{"formula": "CaLaFeO4", "sg": "P4/nmm", "xc": "ML-HSE", "electronic dielectric constant": 4.46}
{"formula": "SrSnGePt2O9", "sg": "P-1", "xc": "ML-r²SCAN", "electronic dielectric constant": 4.72}
{"formula": "Dy2YTa3O12", "sg": "C2/c", "xc": "ML-r²SCAN", "electronic dielectric constant": 4.35}
{"formula": "HfP2O7", "sg": "P-1", "xc": "ML-HSE", "electronic dielectric constant": 2.55}
{"formula": "SrNb2O6", "sg": "P6_3/mcm", "xc": "ML-r²SCAN", "electronic dielectric constant": 4.00}
{"formula": "CsLiPaS3", "sg": "Cmcm", "xc": "ML-HSE", "electronic dielectric constant": 4.36}
{"formula": "Cs5CuSb2", "sg": "R-3m", "xc": "ML-HSE", "electronic dielectric constant": 5.96}
{"formula": "Cs2Li2PaCd2Te6", "sg": "C2/m", "xc": "ML-HSE", "electronic dielectric constant": 5.26}